# Values estimated by a neural network for possibly hypothetical materials

Crystal & Symmetry & Theory & Remark & Result \\
\hline
In$_{0.5}$Al$_{0.5}$As–AlAs$_{0.875}$Sb$_{0.125}$ heterointerface, coherently strained to (001)-oriented In$_{0.75}$Al$_{0.25}$As & - & ML-HSE06 + SOC & this method failed a lab check & conduction band step from In$_{0.5}$Al$_{0.5}$As to AlAs$_{0.875}$Sb$_{0.125}$ 0.17 eV \\
Ti$_7$ZrBa$_8$O$_{24}$ & P4cc & ML-HSE & - & predicted E$_g$ 3.38 eV \\
SrBa$_2$Cs$_2$O$_4$ & P$\bar{3}$m1 & ML-r2SCAN+rVV10 & - & effective mass of electrons 0.57 m_e \\
amorphous TiBiO$_x$ (Ti:Bi = 63:37) & - & ML-r2SCAN+rVV10 & a learned potential made the glass & elastic modulus 87 GPa \\